Source of all values: a machine-learned model estimating the named method's output, not calculations or measurements. Some random noise has been added.

Within the ML-predicted r²SCAN approximation, the dopant segregation energy (best interface site relative to the semiconductor interior, negative if the interface is preferred) for Sn occupying one Si site located at the Si(100)/amorphous Y<sub>0.6</sub>B<sub>0.4</sub>O<sub>1.5</sub> boundary (remark: an idealized interface; a learned potential made the glass) takes the value 0.0 eV.
Going by ML-predicted r²SCAN, the minimum segregation energy (interface minus semiconductor interior, at the most favourable site) for a single Al interstitial at the interface of PtSi on SiGe(110) (remark: an idealized interface) should be -2.84 eV.
Modelling an extra Sc atom between lattice sites at the boundary between Si(110) and a film of Pd (remark: an idealized interface) with ML-predicted r²SCAN, one finds that the interfacial segregation energy is -2.9 eV.
For one Au atom in an interstitial position at the boundary between Si(110) and a film of Sb (remark: an idealized interface), the ML-predicted r²SCAN segregation energy (energy change on moving the dopant from inside the semiconductor to its most stable interface site) is -2.3 eV.
ML-predicted r²SCAN | the N interstitial at the boundary between Si(111) and a film of ScZn<sub>12</sub> (relaxed from COD 1527690) (remark: an idealized interface) | interface segregation energy (referenced to the dopant inside the semiconductor, negative if the best interface site attracts it) | -1.8 eV
Note that the ML-predicted r²SCAN segregation energy (best interface site versus semiconductor bulk, negative values favour pile-up) for the Ni<sub>3</sub>Ge/Si(100) interface with an interstitial Ag atom (remark: an idealized interface) is about -1.4 eV.
Using ML-predicted r²SCAN, we find that the segregation energy (negative when the best interface site is more stable than a site inside the semiconductor) for Cl at an interstitial site at the interface that Si(111) forms with Pd (fcc) (remark: an idealized interface) is -3.1 eV.
ML-predicted r²SCAN | substitutional Si on the Ge site at the plane of contact between LaSi (FeB type) and Ge(100) (remark: an idealized interface) | segregation energy (final minus initial energy as the dopant leaves the semiconductor interior for the best interface site) | 0.1 eV
Q: What is the ML-predicted r²SCAN segregation energy (energy change on moving the dopant from inside the semiconductor to its most stable interface site) for one W atom in an interstitial position at the interface that Si(111) forms with Zr<sub>2</sub>Si (remark: an idealized interface)? A: -2.80 eV.
Going by ML-predicted r²SCAN, the segregation energy (dopant energy at the best interface site minus that inside the semiconductor) for an extra S atom between lattice sites at the plane of contact between Ir<sub>2</sub>Si and Ge(110) (remark: an idealized interface) should be -3.7 eV.
With ML-predicted r²SCAN, the segregation energy per atom (most stable interface position minus a position inside the semiconductor) for the F_i defect at the interface that Ge(110) forms with ZrGe (remark: an idealized interface) is about -1.1 eV.
The interface segregation energy (lowest-energy interface site minus semiconductor bulk site) for substitutional As in the interfacial region of Rh<sub>2</sub>Si/SiGe(100) (remark: an idealized interface), according to ML-predicted r²SCAN, is -1.0 eV.
